Estimates for ideal, clean interfaces

surrogate r²SCAN+rVV10 run on ScTaO4(110) grown on c-BN(110) finished: work of separation W_sep = 1.7 J/m²
surrogate r²SCAN+rVV10 run on SrTl(100) grown on LaRh(010) finished: work of separation W_sep = 1.9 J/m²
surrogate r²SCAN+rVV10 run on RbYS2(11-20) grown on Li2CN2(101) finished: work of separation W_sep = 0.5 J/m²
surrogate r²SCAN+rVV10 run on monoclinic MoO2(100) grown on CrB4(100) finished: work of separation W_sep = 2.6 J/m²
surrogate r²SCAN+rVV10 run on Sr2NI(0001) grown on BaCu2S2(101) finished: work of separation W_sep = 0.9 J/m²
surrogate r²SCAN+rVV10 run on Fm-3m InTe(111) on P-3m1 Ag2BaS2(0001) (remark: this method failed a lab check: work of separation) finished: work of separation W_sep = 0.8 J/m²
surrogate r²SCAN+rVV10 run on Fe2B(001) grown on ThRh3(100) finished: work of separation W_sep = 5.1 J/m²
surrogate r²SCAN+rVV10 run on TaC(100) grown on CuAu(001) finished: work of separation W_sep = 2.9 J/m²